ML-r2SCAN gives hexagonal Ca3Tm3Ir15Au5 (P6/mmm) a Debye temperature of 264 K.

ML-r2SCAN predicts that tetragonal Zr5PdZn4 (P4/mmm) has a Debye temperature of 290 K.

ML-r2SCAN predicts that tetragonal Cr4AuN2As (P-42m) has a Debye temperature of 405 K.

ML-r2SCAN predicts that triclinic Y3BiO7 (P-1) has a Debye temperature of 481 K.

ML-r2SCAN predicts that rhombohedral Y4TiCa8 (R-3m) has a Debye temperature of 227 K.

ML-r2SCAN gives tetragonal Y4PtZn (P4/mmm) a Debye temperature of 242 K.

ML-r2SCAN predicts that tetragonal Au3Rh2V (P4/mmm) has a Debye temperature of 230 K.

ML-r2SCAN predicts that rhombohedral ordered Ga0.5Al0.5F3 (R-3) has a Debye temperature of 553 K.

ML-r2SCAN predicts that orthorhombic Eu2LaF8 (Immm) has a Debye temperature of 337 K.

ML-r2SCAN predicts that V2SbO2F7 (P6322) has a Debye temperature of 348 K.

ML-r2SCAN gives hexagonal Cr4SnSi2Sb (P-6m2) a Debye temperature of 393 K.

ML-r2SCAN gives monoclinic ZnGa2(SeO3)4 (Pc) a Debye temperature of 364 K.

ML-r2SCAN+rVV10 predicts that TeAs3SO (P4/nmm) has a Debye temperature of 206 K.

ML-r2SCAN predicts that VB6 (Pm-3m) has a Debye temperature of 1031 K.

ML-r2SCAN predicts that orthorhombic SrZnSb2 (Pnma) has a Debye temperature of 230 K.

ML-r2SCAN predicts that monoclinic Ca6InN5 (C2/c) has a Debye temperature of 435 K.

ML-r2SCAN+rVV10 predicts that Si4BiSb5 (I4/mmm) has a Debye temperature of 245 K.

ML-r2SCAN predicts that cubic AlSi64 (P-43m) has a Debye temperature of 610 K.

ML-r2SCAN predicts that orthorhombic Pd6Mg2Ga (Fmmm) has a Debye temperature of 297 K.

ML-r2SCAN+rVV10 gives La2TeS2 (P-3m1) a Debye temperature of 239 K.

ML-r2SCAN predicts that orthorhombic CaGd2ZrAl2 (Cmcm) has a Debye temperature of 280 K.

ML-r2SCAN gives tetragonal YScMgCo (P4mm) a Debye temperature of 350 K.

ML-r2SCAN predicts that tetragonal Mg3Ir2Au (P4/mmm) has a Debye temperature of 312 K.

ML-r2SCAN gives rhombohedral Li4VCr2Ge6Ir2 (R3m) a Debye temperature of 365 K.

ML-r2SCAN+rVV10 gives tetragonal Tl9CeTe6 (I4/m) a Debye temperature of 139 K.

ML-r2SCAN predicts that rhombohedral Y8Ge3OS4 (R-3m) has a Debye temperature of 394 K.

ML-r2SCAN+U gives triclinic Mn2HgPdOF6 (P-1) a Debye temperature of 274 K.

ML-r2SCAN predicts that RbGaUO2(PO4)2 (P-1) has a Debye temperature of 264 K.

ML-r2SCAN predicts that tetragonal ordered Ba0.5Ca0.5Pt (I41/amd) has a Debye temperature of 174 K.

ML-r2SCAN predicts that orthorhombic ScZnIn2 (Cmcm) has a Debye temperature of 276 K.

ML-r2SCAN predicts that orthorhombic BaCa2HfO5 (Immm) has a Debye temperature of 458 K.

ML-r2SCAN+rVV10 gives Te3Mo3Cl2O11 (Amm2) a Debye temperature of 295 K.